Compound & Space group & Theory & G [GPa] \\
\hline
Ga5RhAuSr & No. 44 & ML-r2SCAN & 36 \\